Estimates from a network trained on simulations (not first-principles results):

Formula & Space group & Case & Theory & Remark & Result \\
\hline
GeO6Sr2Zr(6 0 1) & C222 & - & ML-r²SCAN & - & ionisation energy 5.9 eV \\
LaYO3/KTaxNb1−xO3 (x = 0.5) heterostructure on PbZr0.75Sn0.25O3(001) & - & - & an ML model of a dielectric-dependent hybrid + SOC & this method failed a lab check & conduction band offset ΔE_c (positive if lower in LaYO3) -3.5 eV \\
a-Y0.7Nb0.3O1.8/GaN & - & - & ML-r2SCAN with hybrid band edges & a learned potential made the glass; this method failed a lab check & conduction band discontinuity (Y0.7Nb0.3O1.8 relative to GaN) 1.2 eV \\
Ca5Ge2Si & I4/mcm & - & ML-r²SCAN & - & rigidity modulus 31 GPa \\
Rb2CaH4(001)/ZnGa2Te4(100) & - & - & ML-r2SCAN+rVV10 with HSE06 band edges & - & valence band offset ΔE_v (positive if lower in ZnGa2Te4) 0.6 eV \\
Ge4O5Sn & I4/mmm & - & ML-r2SCAN+rVV10 & - & estimated band gap 0.3 eV \\
Bi2H3O3Pr & F-43m & - & ML-HSE & 4f levels left out & estimated band gap 2.6 eV \\
Ge(100) covered by Mg2Si(110) & - & - & ML-r2SCAN+rVV10 & this method failed a lab check & work of interfacial separation 1.5 J m⁻² \\
(NH4)2AgF4·2H2O & C2/c & - & ML-r2SCAN+rVV10 & - & hole effective mass 6 m_e \\
In3Sc2(3 1 0) & P4/m & - & ML-r²SCAN & - & work function 4.0 eV \\
Au4BaS7(0 1 0) & Pc & from the bulk band edges & ML-HSE & - & ionisation energy 6.2 eV \\
Mn4Co11Ge5 & R-3m & - & ML-r²SCAN & - & formation energy from the elements -0.2 eV/atom \\
amorphous SiO2/HfO2 interface modified by a layer of scandium oxide & - & - & ML-r²SCAN & a learned potential made the glass; this method failed a lab check; the HfO2 is largely crystalline & threshold voltage shift ΔV_th -0.12 V \\
OSb2Se2(0 0 1) & P4/nmm & - & an ML model of the study of adsorption in HSE06+D4 (starting from r2SCAN+rVV10's structures) & - & ΔE_H* (HSE06+D4) 1.0 eV \\
Ca3Ga2Sn2 & C2/m & - & ML-r²SCAN & - & plasma energy ħω_p 3.1 eV \\
AlCSnY2(1 1 2) & P4/mmm & - & ML-r²SCAN & - & γ_surf 1.1 J m⁻² \\
Sm3Ir & Pnma & (100) surface & ML-r²SCAN & - & work function 2.7 eV \\
Sr2NiB10 & Pbam & - & ML-HSE & - & estimated band gap 0.0 eV \\
CrV5 & Cmmm & - & ML-r²SCAN & - & estimated band gap 0.0 eV \\
β-(AlxGa1−x)2O3 (x = 0.25)/β-Al0.5In0.25Ga1.25O3 heterostructure on β-AlIn0.25Ga0.75O3(−201) & - & - & an ML model of a dielectric-dependent hybrid + SOC & this method failed a lab check & valence band offset ΔE_v (positive if lower in β-Al0.5In0.25Ga1.25O3) -0.2 eV \\
β-Ga2O3(100) with a BaSi overlayer & - & - & ML-r²SCAN & - & specific interfacial energy -2.6 J m⁻² \\
Imma Zn2SnO4(100) [spinel (110)] on F-43m ZnS(110) & - & - & ML-r2SCAN+rVV10 & this method failed a lab check & work of interfacial separation 1.1 J m⁻² \\
BaSnO3(110) covered by HgCdO2(11-1), fit 4 & - & - & ML-r2SCAN+rVV10 & this method failed a lab check & work of interfacial separation 1.1 J m⁻² \\
SrO(100)/AlInP2(100) [zincblende (110)], fit 2 & - & - & ML-r2SCAN+rVV10 with HSE06 band edges & - & valence band offset ΔE_v (positive if lower in AlInP2) -1.6 eV \\
amorphous GaPWOx (Ga:P:W = 63:31:6) & - & - & ML-r2SCAN+rVV10 & a learned potential made the glass & E 64 GPa \\
Ac3La2Na5P10S30 & Imm2 & - & ML-r²SCAN & - & bulk modulus 27 GPa \\
Ga8As7P & F-43m & at 300 K & ML-r²SCAN & - & lattice thermal conductivity without isotope scattering 38 W/(m K) \\
AlGaN2(10-10) with an AuPb3 overlayer & - & - & ML-r2SCAN with HSE06 band edges & this method failed a lab check & n-SBH 2.0 eV \\
BCo8Ir4Si3 & Pm-3m & - & ML-r²SCAN & - & bulk modulus 256 GPa \\
amorphous Sn–Zn–S (55 at.% Sn, 38 at.% Zn and 7 at.% S) & - & - & ML-r2SCAN+rVV10 & a learned potential made the glass & E 52 GPa \\
BaCr3MgScSe8(20-21) & P63/mmc & - & an ML model of the study of adsorption in HSE06 (starting from r2SCAN's structures) & - & hydrogen adsorption energy calculated with the HSE06 hybrid functional -0.1 eV \\
AgAlSe2(101) covered by trigonal SiO2(10-10) & - & - & ML-r2SCAN+rVV10 & this method failed a lab check & work of interfacial separation 2.0 J m⁻² \\